Estimates, from a fitted model

# ML-estimated band gap [electronvolts]; ML-estimated volume per atom [Å³ per atom]
Gd0.97La0.03FeO3 = 2.19, 11.58
Cs2Pd3S3.7Se0.3 = 1.50, 26.4
NaTlIn2GeS6 = 2.80, 25.3
LiSnP = 0.90, 21.4
Sc4Zr3O12 (scandium zirconate) (P-1, triclinic) = 5.29, 11.68
PbAu(BrO3)5 = 2.54, 16.03
KTl2PSe4 = 1.93, 29.3
SiS1.9Se0.1 (P-3m1, trigonal) = 3.27, 24.7
KLa(IO3)4 = 4.28, 16.54
SmGa3Cu4SeI13 = 2.16, 34.8
RbScP2O7 = 6.10, 14.57
Na0.02Li1.98GePbS4 = 2.41, 20.7
K3In2Co3GeSe7 = 1.21, 25.9
Ba0.95Pb0.05O = 3.77, 21.2
K0.02Li0.98F = 12.64, 8.48
Li2S0.25W0.75O4 = 4.60, 11.42
Tl2Se0.1Te0.9I6 = 1.43, 40.1
SrMg6Zn2Ga10S24 = 3.58, 21.4
Mg0.6Ca0.4SiH12O6F6 = 8.42, 9.21
AgNaSnSe3 = 1.54, 27.0
CdH2 = 3.41, 12.43
Y2EuSe4 = 1.72, 26.8
Sn0.88Al0.12O2 (P4_2/mnm, tetragonal) = 4.06, 11.44
CsInSn1.98Pb0.02S6 = 2.47, 27.7